Output of a DFT surrogate (not calculations):

Task: estimate the ML-r2SCAN result for amorphous SiO2/HfO2 with an oxide layer of 75% Mo and 25% Lu (remark: a learned potential made the glass; this method failed a lab check; the HfO2 is largely crystalline).
Answer: change in threshold voltage -0.17 V

Q: What does ML-r2SCAN+rVV10 give for orthorhombic FeSe₂(010) covered by tetragonal AgGaS₂(101) (remark: this method failed a lab check)?
A: The work of interfacial separation is 0.7 J/m^2.